# Surrogate-model predictions for real and hypothetical materials (not simulated directly)

| Crystal | Symmetry | Method | Predicted band gap [eV] |
|---|---|---|---|
| BaZnSnBi | I4/mmm | ML-r2SCAN+rVV10 | 0.00 |